{"formula": "gold (111) on top of Ca-terminated calcium stannate (010)", "xc": "ML-r2SCAN+rVV10 with HSE06 band edges", "Schottky barrier to the conduction band [eV]": 1.62}
{"formula": "CoAl(110) on SrMoO4(112) (scheelite structure)", "xc": "ML-r2SCAN+rVV10 with HSE06 band edges", "Schottky barrier to the conduction band [eV]": 0.90}
{"formula": "titanium nitride (001) on top of calcium stannate (001)", "xc": "ML-r2SCAN+rVV10 with HSE06 band edges", "Schottky barrier to the conduction band [eV]": 0.24}
{"formula": "gold (001) on top of magnesium aluminate (001)", "xc": "ML-r2SCAN+rVV10 with HSE06 band edges", "Schottky barrier to the conduction band [eV]": 3.78}
{"formula": "CuZn (110) on top of scandium oxide (110)", "xc": "ML-r2SCAN+rVV10 with HSE06 band edges", "Schottky barrier to the conduction band [eV]": 2.29}
{"formula": "osmium (0001) on top of magnesium tungstate (010)", "xc": "ML-r2SCAN+rVV10 with HSE06 band edges", "Schottky barrier to the conduction band [eV]": 0.76}
{"formula": "gold (111) on top of potassium magnesium fluoride (110)", "xc": "ML-r2SCAN+rVV10 with HSE06 band edges", "Schottky barrier to the conduction band [eV]": 4.29}
{"formula": "titanium nitride (001) on top of potassium bromide (001)", "xc": "ML-r2SCAN+rVV10 with HSE06 band edges", "Schottky barrier to the conduction band [eV]": 1.36}
{"formula": "nickel (111) on top of tungsten trioxide (010)", "xc": "ML-r2SCAN+rVV10 with HSE06 band edges", "Schottky barrier to the conduction band [eV]": -0.02}
{"formula": "gold (111) on top of strontium fluoride (110)", "xc": "ML-r2SCAN+rVV10 with HSE06 band edges", "Schottky barrier to the conduction band [eV]": 5.23}
{"formula": "titanium nitride (001) on top of zinc aluminate (001)", "xc": "ML-r2SCAN+rVV10 with HSE06 band edges", "Schottky barrier to the conduction band [eV]": 1.35}
{"formula": "Cu3Au (111) on top of magnesium orthosilicate (100)", "xc": "ML-r2SCAN+rVV10 with HSE06 band edges", "Schottky barrier to the conduction band [eV]": 3.68}
{"formula": "thallium (0001) on top of tungsten trioxide (010)", "xc": "ML-r2SCAN+rVV10 with HSE06 band edges", "Schottky barrier to the conduction band [eV]": 0.07}
{"formula": "rhodium (111) on top of magnesium fluoride (100)", "xc": "ML-r2SCAN+rVV10 with HSE06 band edges", "Schottky barrier to the conduction band [eV]": 3.15}
{"formula": "platinum (001) on top of quartz-type silica (0001)", "xc": "ML-r2SCAN+rVV10 with HSE06 band edges", "Schottky barrier to the conduction band [eV]": 3.36}
{"formula": "lead (111) on top of tellurium dioxide (101)", "xc": "ML-r2SCAN+rVV10 with HSE06 band edges", "Schottky barrier to the conduction band [eV]": 1.38}